Estimates, from a fitted model

Columns: ML-estimated ε_0; ML-estimated Debye temperature [K]; ML-estimated bulk modulus [GPa]; ML-estimated thermal conductivity [W/m·K]
Ba2NbAlO6 = 22 518 163 3.94
MgO₆Pr₂Ru = 20 437 153 3.02
BaBiNO = 27 196 52 1.78
Fe₂O₈Te₃ (C2/c, monoclinic) = 13 272 40.7 1.90
As₂HO₇V = 9 398 50 2.88
Li₂NiO₄Ti = 16 651 131 3.94
AsKO₆Te = 7.7 370 66 4.63
O₄Sr₂Zn = 14 389 103 1.92